Estimates for ideal, clean interfaces

1. AgMg(110) on BaF2(111) (fluorite structure): estimated r2SCAN+rVV10 (remark: this method failed a lab check: a work of adhesion's change between two substrates) separation work 0.49 J m⁻²